# Predictions of a model fitted to DFT for possibly hypothetical materials (not calculations)

Compound & Symmetry & Case & Theory & Remark & Result \\
\hline
Ba₂Sr₂TiN₄ & Cc & temperature: 300 & ML-r2SCAN & - & mean lattice thermal conductivity with one isotope of each element at 300 K by the Boltzmann equation in r2SCAN 1.5 W/(m K) \\
Zn0.75Cd0.25Te/MgSe0.6875Te0.3125 on In0.3125Al0.6875Sb(110) & - & - & ML-HSE06 + SOC & this method failed a lab check & electron barrier from the first layer into the second 0.0 eV \\
RbTiTaO5 & Pnma & (230) surface & ML-r2SCAN & - & ionization energy 6.0 eV \\
W(110) on KCl(110) (rock salt structure) & - & - & ML-r2SCAN+rVV10 with HSE06 band edges & - & electron barrier 2.1 eV \\
La₇YAl₈O₂₄ & Pm3̄m & - & ML-r2SCAN0 & - & static dielectric constant 28 \\
amorphous La–P–Hf–Zr–O (21.1 at.% La, 6.4 at.% P, 5 at.% Hf, 3.2 at.% Zr and 64.2 at.% O) & - & - & ML-r2SCAN+rVV10 & a learned potential made the glass & density 6.0 g/cm³ \\
Co2AlB2 & I41/amd & (101) surface & ML-PBEsol & - & work function 4.8 eV \\
junction between MgSe and InAsSb (Sb content 6.25%), coherently strained to (110)-oriented MgS₀.₅Te₀.₅ & - & - & ML-HSE06 + SOC & this method failed a lab check & hole barrier from the first layer into the second -1.9 eV \\